{"formula": "ruthenium aluminide (110)/lithium metasilicate-type lithium metasilicate (100) stack", "xc": "ML-r²SCAN+rVV10 with HSE06 band edges", "electron barrier [eV]": 3.16}
{"formula": "glassy 67B2O3·19Na2O·14Al2O3", "xc": "ML-DFT (r2SCAN)", "remark": "a learned potential made the glass", "static dielectric constant": 4.95}
{"formula": "Pb3(CrO3)2I2", "sg": "C2/c", "xc": "ML-DFT (r2SCAN)", "static dielectric constant": 20.4}
{"formula": "Al3MgCu2PtRh", "sg": "R3m", "xc": "ML-DFT (r2SCAN)", "shear modulus [GPa]": 52}
{"formula": "AlSr2SiP", "sg": "P2_1/m", "xc": "ML-hybrid DFT (HSE06)", "estimated band gap [eV]": 0.53}
{"formula": "Ta3Mn", "sg": "Immm", "case": "(103) slab", "xc": "ML-DFT (r2SCAN)", "work function [eV]": 3.99}
{"formula": "Ga2Ge", "sg": "P2/m", "case": "(111) surface", "xc": "ML-DFT (PBEsol)", "surface energy [J/m2]": 0.62}
{"formula": "amorphous SiO2/HfO2 with a mixed-oxide dipole layer (75% Bi, 25% In)", "xc": "ML-DFT (r2SCAN)", "remark": "a learned potential made the glass; this method failed a lab check; the HfO2 is largely crystalline", "threshold shift [V]": -0.586}
{"formula": "Bi2SrTe4", "sg": "Cmcm", "case": "(010) slab, from the bulk band edges", "xc": "ML-hybrid DFT (HSE06)", "ionization energy [eV]": 5.28}
{"formula": "palladium disulfide monolayer supported on nickel disilicide (111)", "xc": "ML-r²SCAN+rVV10 with HSE06 band edges", "remark": "this method failed a lab check", "electron barrier [eV]": 0.69}
{"formula": "gallium telluride monolayer supported on Ti2CCl2", "xc": "ML-r²SCAN+rVV10 with HSE06 band edges", "remark": "this method failed a lab check", "electron barrier [eV]": 1.13}
{"formula": "PdBaF4", "sg": "Cmc2_1", "xc": "ML-hybrid DFT (HSE06)", "electronic permittivity": 2.63}
{"formula": "glassy Ge14Te19Se29S38", "xc": "ML-r²SCAN+rVV10", "remark": "a learned potential made the glass", "formation energy [eV/atom]": -0.05}
{"formula": "Zn2AuSc2", "sg": "I4mm", "xc": "ML-DFT (r2SCAN)", "formation energy [eV/atom]": -0.53}
{"formula": "glassy As64S36", "xc": "ML-r²SCAN+D3", "remark": "a learned potential made the glass", "formation energy [eV/atom]": 0.03}
{"formula": "indium(101)/sinoite-type disilicon dinitride oxide (110) stack", "xc": "ML-r²SCAN+rVV10 with HSE06 band edges", "electron barrier [eV]": 4.10}